Estimated by a model fitted to DFT

| compound | symmetry | case | theory | result |
|---|---|---|---|---|
| hexagonal La2O3 | - | Hf occupying one La site adjacent to interstitial Cu | ML-predicted HSE06 | fixed-charge binding energy (q = +3) 0.24 eV |
| 2H-MoS2 | P63/mmc | first-neighbour pair formed by Sc at a site normally held by Mo and substitutional Ge on the Mo site | surrogate HSE06 | binding energy, neutral complex from neutral partners 0.21 eV |
| HfO2 | Pca21 | interstitial H next to interstitial N | estimated HSE06 | equilibrium binding energy at mid-gap 0.75 eV |
| zinc-blende SiGe | - | Al on Si's site next to interstitial Cr, an ordered alloy | estimated HSE06 | binding energy at E_F = the valence band's top 0.86 eV |
| cuprite Cu2O | - | Cl_i-Ni_i complex | ML-HSE06 | binding energy (positive if they attract) (Cl_i(0) + Ni_i(0) → Cl_i–Ni_i(0)) 0.79 eV |
| 4H-SiC | - | nearest-neighbour configuration of a single Si vacancy and a single Br atom replacing Si | ML-predicted HSE06 | binding energy when E_F lies at mid-gap 1.95 eV |
| C-type Sc2O3 | - | Mg on Sc's site next to interstitial Na | ML-HSE06 | binding energy (positive if they attract) (between neutral defects) 5.42 eV |
| B4 ZnO | - | Al_Zn substitutional defect and the N-on-O substitution on neighbouring sites | ML-predicted HSE06 | complex binding energy, Al_Zn(+1) + N_O(0) → Al_Zn–N_O(+1) 0.03 eV |